| Formula | Space group | System | Method | Remark | Result |
|---|---|---|---|---|---|
| NiP/AlGaSb$_{2}$(110) Schottky junction | - | - | ML-r2SCAN | - | interfacial energy per unit area (γ$_{int}$) 0.8 J m-2 |
| MgTi3N | Cmcm | neutral N vacancy, N-rich | ML-r2SCAN | - | energy of formation 4.8 eV |
| cubic Cs$_{2}$TeBr$_{6}$(111) on monoclinic As$_{2}$S$_{3}$(010) | - | - | ML-r2SCAN+rVV10 | this method failed a lab check | work of separation (WoS) 0.2 J m-2 |
| amorphous Sb22Se46Te32 | - | - | ML-r2SCAN with HSE06's shift | a learned potential made the glass; this method failed a lab check | predicted E$_{Tauc}$ 0.8 eV |
| amorphous Fe$_{53}$Co$_{35}$Ti$_{12}$ (at.%) | - | - | ML-r2SCAN | a learned potential made the glass | formation energy per atom (E$_{form}$) 0.0 eV per atom |
| AlSi$_{3}$ | Pm$\bar{3}$m | vacancy-mediated Si self-diffusion, path: the easiest | ML-r2SCAN on a learned potential's paths | - | migration energy barrier 0.4 eV |
| TiB$_{2}$/SiGe(110) Schottky junction | - | - | ML-r2SCAN with HSE06 band edges | this method failed a lab check | Φ$_{Bn}$ 0.6 eV |
| tetragonal CuGaTe$_{2}$(110) contacted by rutile RuO$_{2}$(101) | - | - | ML-r2SCAN+rVV10 with HSE06 band edges | this method failed a lab check | Φ$_{Bn}$ 0.9 eV |
| C$_{49}$-TiSi$_{2}$/AlN(000$\bar{1}$) Schottky junction | - | - | ML-r2SCAN with HSE06 band edges | this method failed a lab check | Φ$_{Bn}$ 2.3 eV |
| amorphous Si$_{0.59}$Al$_{0.38}$Sr$_{0.03}$O$_{1.23}$N$_{0.37}$ | - | - | ML-HSE06 | a learned potential made the glass | predicted E$_{g}$ including tail states 4.7 eV |
| Ca6Zn3Ni6Sn7 | Cmmm | - | ML-r2SCAN | - | formation energy -0.5 eV per atom |
| fluorite-structured BaF$_{2}$(111)–Cu$_{3}$Au(111) interface | - | - | ML-r2SCAN+rVV10 | this method failed a lab check | interfacial cleavage energy 0.5 J m-2 |
| AsO$_{6}$ScZr | P$\bar{1}$ | - | ML-r2SCAN | - | bulk modulus 193 GPa |
| HfLaO | P$\bar{3}$ | - | ML-r2SCAN | - | electron-phonon resistivity at 300 K 91 μΩ cm |
| AlPd$_{4}$Sb | Pnma | - | ML-r2SCAN+rVV10 | - | bulk modulus 155 GPa |
| amorphous Fe$_{62}$Ni$_{28}$Zr$_{10}$ (at.%) | - | - | ML-r2SCAN | a learned potential made the glass | formation energy per atom (E$_{form}$) 0.0 eV per atom |